# Learned estimates of DFT results for real and hypothetical materials

| Formula | Space group | Case | Method | Result |
|---|---|---|---|---|
| Ba6PtRu2O12Cl2 | P-3m1 | (10-13) surface, from the bulk band edges | ML-r2SCAN meta-GGA | ionization energy 3.86 eV |
| Cs$_4$Fr$_4$Po(110) surface | I4/m | - | ML-r2SCAN meta-GGA | work function 1.78 eV |